Estimates for ideal, clean interfaces

PtCoO2(0001) (R-3m) on a CuInSe2(101) (I-42d) substrate was studied in surrogate r2SCAN+rVV10 (remark: this method failed a lab check: work of separation), where its work of separation W_sep equals 3.06 J/m2.
Sm2O2Se(01-11) (P-3m1) on a NaYS2(10-14) (R-3m) substrate was studied in surrogate r2SCAN+rVV10, where its work of separation W_sep equals 0.97 J/m2.
Pd13Te3(111) (Fd-3m) on a TbHg(111) (Pm-3m) substrate was studied in surrogate r2SCAN+rVV10, where its work of separation W_sep equals 3.75 J/m2.
WN(0001) (P-6m2) on a ScSb(100) (Fm-3m) substrate was studied in surrogate r2SCAN+rVV10, where its work of separation W_sep equals 3.04 J/m2.
P63/mmc RhTe(10-10) on I4/mmm Bi2O2Te(101) was studied in surrogate r2SCAN+rVV10 (remark: this method failed a lab check: work of separation), where its work of separation W_sep equals 0.34 J/m2.
Within surrogate r2SCAN+rVV10, Fm-3m Pt(111) on I-42m Zr3GeO8(001) (remark: this method failed a lab check: work of separation) is found to have a work of separation W_sep of 1.21 J/m2.
Pd(111) on a LiTaO3(11−20) substrate was studied in surrogate r2SCAN+rVV10 (remark: this method failed a lab check: a work of adhesion's change between two substrates), where its work of separation W_sep equals 1.16 J/m2.
TaN(10-10) (P-6m2) on a GaAs(110) (F-43m) substrate was studied in surrogate r2SCAN+rVV10 (remark: this method failed a lab check: work of separation), where its work of separation W_sep equals 0.49 J/m2.
Within surrogate r2SCAN+rVV10, Ti5Si3(0001) (P63/mcm) on an Ag(111) (Fm-3m) substrate is found to have a work of separation W_sep of 2.35 J/m2.
Al(111) on a baddeleyite-type HfO2(001) substrate was studied in surrogate r2SCAN+rVV10 (remark: this method failed a lab check: a work of adhesion's change between two substrates), where its work of separation W_sep equals 1.28 J/m2.
Within surrogate r2SCAN+rVV10, P63/mmc NbSe2(0001) on Fd-3m YNi2(100) is found to have a work of separation W_sep of 2.18 J/m2.
Within surrogate r2SCAN+rVV10, Mo3Ge(100) (Pm-3n) on a BaMoO4(001) (I41/a) substrate (remark: this method failed a lab check: work of separation) is found to have a work of separation W_sep of 1.13 J/m2.